Estimates, from a fitted model

compound | ML-estimated Poisson's ratio
Co1 O9 Sr3 Ta2 = 0.29
Fe2 O7 Si2 = 0.28
C1 Fe2 Ge1 = 0.29
Tm₂Ni₀.₉₃P₀.₄₃₉₅As₂.₄₉₀₅ = 0.27
Sr₀.₉₄Cd₀.₀₆S = 0.24
Er12Fe2.8In2.2 = 0.27
Ti0.25GeB2Mo4.75 = 0.27
silicon mononitride = 0.20
N1 W3 = 0.33
Al4 C4 Ce1 = 0.21
Fe0.8V0.2 = 0.27
Sr3Dy2Y4Ga2O15 = 0.27
Al1 As4 In3 = 0.29
Be3 Sc2 = 0.21
Ni0.1Co0.9 = 0.30
Al2 Ba2 Br1 F15 = 0.28
Fe23 Lu6 = 0.27
Ce1 Mg1 O7 Te2 = 0.26
Al1 Ni2 Sc2 (space group No. 65) = 0.31
B2 Ga1 Mn2 = 0.20
Mg3FeCo4Ge4 = 0.26
Al1 Na1 S4 Si1 = 0.27
Tb2P7Pd3Au9 = 0.38
LiCo(SO4)2 = 0.23